Approximate values: calculated results with some random noise added.

The approximate HSE06 metastable (2−/−) double acceptor level below the conduction band for a N self-interstitial adjacent to an O-on-N substitution in wurtzite AlN (P63mc, hexagonal) (remark: O_N–N_i(-2) has rearranged away from the named sites) is 3.3 eV.
For a system consisting of S on O's site next to interstitial H in β-Ga2O3 (C2/m), the approximate HSE06 metastable (2+/3+) triple donor level below the conduction band is 1.89 eV.
The approximate LDA (VASP, on a learned potential's structure) prediction for the segregation energy per point defect of the C-segregated Σ3(112) W GB (2-fold cell, interstitial site 1) is about -1.59 eV.
Next is a H interstitial defect adjacent to a N-on-O substitution in polar orthorhombic HfO2 (Pca21, orthorhombic), where approximate HSE06 puts the pairing energy (energy cost of separating the pair) for Fermi level at the conduction band minimum at 0.2 eV.
[approximate HSE06 with spin–orbit coupling] The conduction band step from Al0.5Ga0.5P to Al0.8125Ga0.1875P for the Al0.5Ga0.5P–Al0.8125Ga0.1875P heterointerface, coherently strained to (001)-oriented GaP is -0.15 eV.
With exchange and correlation described by approximate r2SCAN+rVV10 with HSE06 band edges, the valence band step from Ag2MoO4 to MgF2 for the MgF2 (110) (P42/mnm)/Ag2MoO4 (110) (Fd-3m) interface is about -4.12 eV.
For silicon contacted by amorphous Ti0.50Si0.50 (wide sample 9) with the Si atom at site 5 of plane 1 (first neighbours: 2 Ti, 3 Si) replaced by Al, the energy of segregation from the bulk expected from approximate HSE06 (VASP, unrelaxed) is -1.2 eV.
The approximate HSE06 result for the barrier to migration along the (1 0 0) plane of V_O-mediated Cl_O diffusion in monoclinic ZrO2 (P21/c, monoclinic, monoclinic, q=+3) is 2.0 eV.
Here the pairing energy (energy cost of separating the pair) for neutral pair from neutral constituents for a H interstitial defect adjacent to a C-on-O substitution in alpha-Al2O3 is given by approximate HSE06 as 4.97 eV.
Result for a Sn-on-Hf substitution adjacent to a S-on-O substitution in monoclinic HfO2 (P21/c, monoclinic) (remark: S_O–Sn_Hf(+8) has rearranged away from the named sites; the host may rearrange around S_O–Sn_Hf(+8); S_O–Sn_Hf(+8) may not be converged; the host may rearrange around S_O–Sn_Hf(+6); S_O–Sn_Hf(+6) may not be converged; a level of S_O–Sn_Hf may be missing), approximate HSE06 level, (6+/8+) transition level above the valence band: about -0.29 eV.
The E(Ga site, 1st atomic layer of In0.5Ga0.5P) − E(main interface site) for Cd in place of Ga or In at the interface of In0.5Ga0.5P on GaAs(001) (1.56×10¹⁴ per cm²), according to approximate HSE06, is about 0.0 eV.
Approximate r2SCAN+rVV10 | Ta(110) on WSi2(101) (molybdenum disilicide structure) (remark: this method failed its lab check) | ideal work of separation (W_sep) | 4.31 J/m²
Q: What is the approximate r²SCAN (0/2+) transition level above the valence band for a Ge-on-Al substitution adjacent to a Cl-on-O substitution in corundum (Al2O3)? A: 4.11 eV.
Q: What is the approximate r²SCAN segregation energy per point defect for a Σ19(331) grain boundary in Ir with N in hole 1? A: about -1.11 eV.
The approximate r²SCAN result for the activation energy of diffusion of V_Ta-mediated Ag_Ta diffusion in cubic Ta (Im-3m, cubic, bcc) is 4.30 eV.
Estimated bulk-to-interface segregation energy ΔE_seg (Al0.25Ga0.75As bulk reference) for substitutional Bi on the As site at the Al0.25Ga0.75As/GaAs(001) interface (1.56×10¹⁴ per cm²) (approximate HSE06): -0.14 eV.
In the case of Hf on Ge's site next to a vacancy of O in alpha-quartz GeO2 (P3121), the pairing energy (energy cost of separating the pair) for Hf_Ge^0 + V_O^2+ -> (Hf_Ge–V_O)^2+ from approximate PBE0 is 1.15 eV.
